Task: estimate the ML-r2SCAN result for Ir3Zr2Hf (space group Immm, No. 71).
Answer: room-temperature resistivity 18.7 μΩ·cm

Q: What does ML-r2SCAN give for Sr3La9In12Pd3Pt (space group R3m)?
A: The room-temperature resistivity is 148 μΩ·cm.